Q: What does ML-HSE06, on the structure from r2SCAN+U give for La3SmFe4O12 in Pm?
A: The electronic part of the relative permittivity (ε$_{el}$) is 5.18.

Task: estimate the ML-DFT-HSE06 result for La$_2$Sn$_2$O$_5$ in #12.
Answer: electronic part of the relative permittivity (ε$_{el}$) 5.10

Q: What does ML-r2SCAN+U and HSE06 give for Sr3MnO4 in Pmmm?
A: The electronic part of the relative permittivity (ε$_{el}$) is 3.68.

Task: estimate the ML-r2SCAN and r2SCAN+rVV10 result for LiAsSe$_2$ in #166.
Answer: electronic part of the relative permittivity (ε$_{el}$) 14.8

Q: What does ML-DFT-HSE06 give for Sr2CrNbS6 in C2/m?
A: The electronic part of the relative permittivity (ε$_{el}$) is 9.5.

Task: estimate the ML-DFT-r2SCAN result for Na$_6$Cu$_9$(PO$_4$)$_8$ in #2.
Answer: electronic contribution to the dielectric constant from r2SCAN 3.29

Task: estimate the ML-DFT-r2SCAN result for Na$_3$VO$_4$ in #15.
Answer: electronic part of the relative permittivity (ε$_{el}$) 2.72

Task: estimate the ML-r2SCAN+U+rVV10 and HSE06 result for BiOBr in #59.
Answer: electronic part of the relative permittivity (ε$_{el}$) 5.34

Task: estimate the ML-DFT-r2SCAN result for Zn(IO$_3$)$_2$ in #205.
Answer: electronic part of the relative permittivity (ε$_{el}$) 3.76

Q: What does ML-DFT-r2SCAN give for CaAg$_2$SnS$_4$ in #23?
A: The electronic part of the relative permittivity (ε$_{el}$) is 6.29.

Q: What does ML-DFT-r2SCAN give for SrCaPb in Pnma?
A: The electronic part of the relative permittivity (ε$_{el}$) is 14.3.

Task: estimate the ML-DFT-HSE06 result for Ba$_3$Al$_3$TaSi$_2$Se$_{14}$ in #150.
Answer: electronic part of the relative permittivity (ε$_{el}$) 5.84

Q: What does ML-DFT-r2SCAN give for TbCuB$_5$O$_{10}$ in #6?
A: The electronic part of the relative permittivity (ε$_{el}$) is 3.30.

Q: What does ML-DFT-r2SCAN give for Ca$_2$VO$_4$F in #15?
A: The electronic contribution to the dielectric constant from r2SCAN is 3.08.

Task: estimate the ML-DFT-r2SCAN result for SrTe2I2Br2 in P-1.
Answer: electronic contribution to the dielectric constant from r2SCAN 6.05

Task: estimate the ML-DFT-r2SCAN result for Ta6AlInN12 in C2/c.
Answer: electronic contribution to the dielectric constant from r2SCAN 9.5

Task: estimate the ML-DFT-r2SCAN result for Ga$_2$GeB$_2$O$_8$ in #14.
Answer: electronic part of the relative permittivity (ε$_{el}$) 3.34

Task: estimate the ML-r2SCAN and r2SCAN+rVV10 result for Cs2HgGeTe4 in I-42m.
Answer: electronic part of the relative permittivity (ε$_{el}$) 6.97

Task: estimate the ML-r2SCAN and r2SCAN+rVV10 result for Ba2YPrTe5 in P-1.
Answer: electronic part of the relative permittivity (ε$_{el}$) 6.99

Task: estimate the ML-DFT-r2SCAN result for YBiO$_3$ in #164.
Answer: electronic part of the relative permittivity (ε$_{el}$) 4.75

Q: What does ML-DFT-r2SCAN give for Li$_2$GeF$_6$ in #136?
A: The electronic part of the relative permittivity (ε$_{el}$) is 2.06.

Q: What does ML-DFT-r2SCAN give for BaSrMgTeO6 in P4/nmm?
A: The electronic part of the relative permittivity (ε$_{el}$) is 3.63.

Task: estimate the ML-DFT-r2SCAN result for Bi$_3$In$_5$S$_{12}$ in #12.
Answer: electronic part of the relative permittivity (ε$_{el}$) 8.9

Task: estimate the ML-DFT-HSE06 result for BaPdO$_3$ in #186.
Answer: electronic part of the relative permittivity (ε$_{el}$) 4.93

Q: What does ML-DFT-HSE06 give for KSr4(BO3)3 in Ama2?
A: The electronic part of the relative permittivity (ε$_{el}$) is 2.85.

Q: What does ML-DFT-HSE06 give for Li3Mn(IO3)6 in P-1?
A: The electronic part of the relative permittivity (ε$_{el}$) is 3.59.

Q: What does ML-DFT-HSE06 give for InNb$_3$O$_9$ in #42?
A: The electronic part of the relative permittivity (ε$_{el}$) is 4.89.

Task: estimate the ML-DFT-r2SCAN result for Mo$_3$Sb$_4$AsPo$_2$ in #139.
Answer: electronic contribution to the dielectric constant from r2SCAN 24.0

Task: estimate the ML-DFT-r2SCAN result for Ca2Pb3O8 in Pm.
Answer: electronic contribution to the dielectric constant from r2SCAN 4.93

Task: estimate the ML-r2SCAN+rVV10 and HSE06 result for RbFe$_2$Se$_3$ in #63.
Answer: electronic part of the relative permittivity (ε$_{el}$) 6.11

Q: What does ML-DFT-HSE06 give for Hf$_3$GeO$_8$ in #2?
A: The electronic part of the relative permittivity (ε$_{el}$) is 4.17.

Task: estimate the ML-DFT-r2SCAN result for CPSF5 in P-1.
Answer: electronic contribution to the dielectric constant from r2SCAN 2.26